Every entry in this file is a machine-learned estimate of what the listed functional would return, not a calculated or measured result. Some random noise has been added.

Entry for one Cr atom adsorbed on the sheet as a nearest neighbour of the Fe adatom in single-layer MoSe2 (remark: all defects neutral): ML-HSE06 defect-pair binding energy = about 1.8 eV.
Using ML-r2SCAN, we find that the work of separation after relaxation for Al(111) on AlF3(01-12) (rhombohedral trifluoride type) with F impurities at 3.5e14 cm⁻² between them (remark: not checked against measurements) is 1.00 J/m2.
Density functional theory with ML-HSE06 puts the binding energy (positive if they attract) (between neutral defects) for the Zn–Ga complex (Zn_Ge–Ga_Ge) in germanium at -0.11 eV.
For C on a host lattice site at the plane of contact between VSi2 and Si(110) (remark: an idealized interface), ML-r2SCAN gives the segregation energy (best interface site versus semiconductor bulk, negative values favour pile-up) as about -1.4 eV.
What does ML-r2SCAN give for the segregation energy of the C interstitial sitting between the Zn (hcp) film and the Si(001) surface (remark: an idealized interface)? about -1.47 eV.
Density functional theory with ML-HSE06 puts the pair binding energy (energy cost of separating the pair) for neutral defects for a defect pair of silver at a substitutional site and silver at a substitutional site (Ag_Ge–Ag_Ge) in Ge at 0.4 eV.
The ML-r2SCAN result for the energy of segregation (dopant at the optimal interface site minus dopant in the semiconductor) of the In_Si substitutional defect sitting between the HfSiO4 film and the Si(001) surface (remark: an idealized interface; a learned potential made the glass) is about -0.3 eV.
Using ML-r2SCAN+rVV10, we find that the relaxed work of separation (cost per unit area of detaching the film, with the impurity on the more favourable face) for Nb(110) in contact with HfO2(-111) (baddeleyite structure) across an interface containing a sheet density of 3.4e14 C atoms per cm² (remark: this method failed a lab check: a work of adhesion's change between two substrates) is 1.96 J/m2.
For substitutional scandium next to substitutional molybdenum in silicon-I, ML-HSE06 gives the pairing energy for neutral pair from neutral constituents (positive = bound) as about 2.12 eV.
[ML-HSE06] The complex binding energy (positive = bound) for neutral pair from neutral constituents for an Alᵢ-La_{Ge} pair in Ge is 2.1 eV.
For Zr$_{\mathrm{i}}$-C$_{\mathrm{i}}$ in B4 zinc(II) oxide, the ML-HSE06 pair binding energy (isolated defects minus complex) for neutral pair from neutral constituents is 2.1 eV.
The E_b (neutral defects, energy released on pairing) that ML-HSE06 assigns to Sn on Ge's site next to Zr on Si's site in zinc-blende SiGe (F-43m, an ordered alloy) is 1.08 eV.
ML-r2SCAN predicts the impurity-modified work of separation for the Co(0001)/PdCoO2(01-12) (delafossite type) interface after the addition of 0.38 ML of F (remark: not checked against measurements) to be 0.6 J/m2.
The ML-r2SCAN result for the segregation energy (dopant energy at the best interface site minus that inside the semiconductor) of Ni3Si on Ge(110) with Si occupying one Ge site at the interface (remark: an idealized interface) is about -0.4 eV.
[ML-r2SCAN] The best-site segregation energy (interface minus semiconductor interior) for the Mn_i defect at an interface site in the Er/Si(001) stack (remark: an idealized interface) is -2.25 eV.
Here the sequential binding energy (energy with which the preformed neutral cluster holds one further neutral interstitial) for interstitial Pt added to the vacancy-centred C3V cluster in diamond-cubic Ge (Fd-3m) is given by ML-HSE06 as about 3.2 eV.
